Machine-learning estimates, not calculations

## R-3m B6P(01-12) on Fd-3m Mg2GeO4(111)
ML-r2SCAN+rVV10 results
W_sep: 3.52 J/m^2

## Zn(0001)/anti-CdI2-type Ta2C(0001) stack
ML-r2SCAN+rVV10 results
remark: this method has passed no lab check, and failed one on pairs that react
W_sep: 3.4 J/m^2

## CuS(0001) [P63/mmc]/TaSb2(10-1) [C2/m]
ML-r2SCAN+rVV10 results
W_sep: 1.12 J/m^2

## Pm-3m BaMoO3(100) on R-3m RbLuO2(0001)
ML-r2SCAN+rVV10 results
remark: this method failed a lab check: work of separation
W_sep: 0.42 J/m^2

## F-43m NbRuSb(110) on P63/mmc GaS(0001)
ML-r2SCAN+rVV10 results
W_sep: 0.67 J/m^2

## TaN(10-11) [P-6m2]/Nb2B3(111) [Cmcm]
ML-r2SCAN+rVV10 results
W_sep: 3.58 J/m^2

## TiSi2(010) [Cmcm]/Ir4Si5(001) [P21/m]
ML-r2SCAN+rVV10 results
W_sep: 3.65 J/m^2

## TaB2(10-11) [P6/mmm]/V8N(110) [P42/mnm]
ML-r2SCAN+rVV10 results
W_sep: 4.61 J/m^2

## Nb3Te4(10-10) [P63/m]/Sb2Te(0001) [P-3m1]
ML-r2SCAN+rVV10 results
W_sep: 0.73 J/m^2

## P-3m1 Ce2N2Se(01-11) on I4/mmm Sr2ZnN2(001)
ML-r2SCAN+rVV10 results
W_sep: 0.92 J/m^2

## LaBi(100) [Fm-3m]/In2S3(001) [I41/amd]
ML-r2SCAN+rVV10 results
remark: this method failed a lab check: work of separation
W_sep: 0.72 J/m^2

## Pnnm InS(010) on P-3m1 Ho2O2Se(0001)
ML-r2SCAN+rVV10 results
W_sep: 0.55 J/m^2

## Lu(0001) [P63/mmc]/YRh2(110) [Fd-3m]
ML-r2SCAN+rVV10 results
W_sep: 4.11 J/m^2

## LiGa(100) [Fd-3m]/NbAs(101) [I41md]
ML-r2SCAN+rVV10 results
W_sep: 1.91 J/m^2

## Fm-3m ThN(100) on C2/m NbAs2(10-1)
ML-r2SCAN+rVV10 results
W_sep: 2.04 J/m^2

## Gd2BiO2(001) [I4/mmm]/CuRhO2(10-14) [R-3m]
ML-r2SCAN+rVV10 results
remark: this method failed a lab check: work of separation
W_sep: 3.8 J/m^2